Estimated by a model fitted to DFT

## tetragonal tin (101)/rhombohedral bismuth (011̄2) junction
ML-predicted r2SCAN+rVV10 results
interface separation energy: 0.82 J m-2

## cubic TmAu (110)/orthorhombic chromium monoboride (010) junction
ML-predicted r2SCAN+rVV10 results
interface separation energy: 3.4 J m-2

## tetragonal trinickel phosphide (110)/tetragonal Ta₂Ni (110) junction
ML-predicted r2SCAN+rVV10 results
interface separation energy: 4.59 J m-2

## cubic HfRu (111)/antifluorite dirhodium phosphide (111) junction
ML-predicted r2SCAN+rVV10 results
interface separation energy: 4.04 J m-2

## orthorhombic Ag₃Sn (100)/β-Ba₂TiO₄ (001) junction
ML-predicted r2SCAN+rVV10 results
remark: this method failed a lab check: work of separation
interface separation energy: 0.68 J m-2

## tetragonal tin (110)/rhombohedral nickel subsulfide (101̄1) junction
ML-predicted r2SCAN+rVV10 results
interface separation energy: 1.42 J m-2

## Pca21 ZrO2(110) on P42/mmc PtS(101)
ML-predicted r2SCAN+rVV10 results
interface separation energy: 1.25 J m-2

## Pa-3 FeS2(100) on Pna21 CdP2(110)
ML-predicted r2SCAN+rVV10 results
interface separation energy: 0.71 J m-2

## fcc rhodium (111)/cubic TaIr₃ (100) junction
ML-predicted r2SCAN+rVV10 results
interface separation energy: 6 J m-2

## trigonal Zr₅Te₆ (112̄0)/orthorhombic indium oxyfluoride (011) junction
ML-predicted r2SCAN+rVV10 results
remark: this method failed a lab check: work of separation
interface separation energy: 1.83 J m-2

## MAX-phase Ti₂GaN (0001)/C15 LuIr₂ (110) junction
ML-predicted r2SCAN+rVV10 results
interface separation energy: 5.28 J m-2

## Ti-ended titanium tin carbide (0001) covered by gold (111)
ML-predicted r2SCAN+rVV10 results
remark: this method has passed no lab check, and failed one on pairs that react
work of interfacial separation per unit area: 3.89 J m-2